Estimates from a network trained on simulations for possibly hypothetical materials (not simulated directly):

At the ML-r2SCAN+rVV10 level, bilayer CdNiSe4 (remark: this method failed a lab check) shows an ideal work of separation of 0.44 J m-2. According to ML-r2SCAN+rVV10, SnBi2S4 in bilayer form (remark: this method failed a lab check) has an ideal work of separation of 0.28 J m-2. According to ML-r2SCAN+rVV10, bilayer TaPd2Te3 (remark: this method failed a lab check) has an ideal work of separation of 0.37 J m-2. According to ML-r2SCAN+rVV10, bilayer GeAs2Se4 (remark: this method failed a lab check) has an ideal work of separation of 0.33 J m-2.